Estimates, from a fitted model

For each compound: ML-estimated C44 [GPa]; ML-estimated formation enthalpy [eV/atom]; ML-estimated average atomic volume [Å³]; ML-estimated melting point [kelvin]
Al$_{0.95}$In$_{0.05}$ is 28.1 -0.02 17.29 867
Pd$_3$Al$_2$Ge$_3$O$_{12}$ is 83 -1.94 10.76 1576
LiBrO$_3$ is 18.0 -0.74 13.27 567
Pt$_{0.33}$Rh$_{0.67}$ is 156 -0.01 14.18 2106
ScI$_3$ (scandium triiodide) is 7.1 -1.40 38.3 1009
Ga$_{1.31}$Fe$_{1.69}$ is 61 -0.17 13.32 1156
Be$_2$Sn is 79 0.09 15.27 1247
Mg$_{0.39}$Fe$_{0.61}$O is 81 -2.11 9.93 1854
CrAsPtO$_6$ is 103 -1.41 10.20 1546
Nb$_{0.8}$Mn$_{2.2}$ is 96 -0.14 13.50 1664
Lu$_6$In$_3$Ni is 48.6 -0.53 24.7 1485
F$_2$ is 1.66 -0.22 15.15 78.0
TiNbNi is 56 -0.26 15.19 1552
GaVO$_4$ (gallium orthovanadate) is 50 -2.29 11.91 1305
Rb$_{0.05}$Na$_{0.95}$Cl is 11.7 -2.14 23.2 1016
SrOsF$_6$ is 22.7 -2.73 13.45 888
Sc$_2$TaOs$_4$ is 105 -0.44 16.26 2549
Ge$_{0.76}$Sn$_{0.24}$ is 48.7 0.02 25.1 809
cubic CsRbCl$_2$ (space group Fm$\bar{3}$m, no. 225) is 4.54 -2.26 37.4 917
NaLaO2 is 39.4 -2.96 15.98 2023
Sr4Ge3Ni2 is 25.0 -0.58 25.7 1300